# Estimates from a network trained on simulations for known or invented materials (not simulated directly)

(Tl,Eu)Ox-inserted amorphous SiO2/HfO2 (inserted cations: 75% Tl, 25% Eu) / ML-r2SCAN (remark: a learned potential made the glass; this method failed a lab check; the HfO2 is largely crystalline) / Vth shift -1.013 V